Machine-learning estimates, not calculations

| formula | theory | ideal work of separation [J/m^2] |
|---|---|---|
| P-421c Pd4Se(100) on I-4 Zr3Te(110) | ML-predicted r2SCAN+rVV10 | 5.31 |
| Fd-3m LiZn(111) on P63/mmc Cr2AlC(0001) | ML-predicted r2SCAN+rVV10 | 2.79 |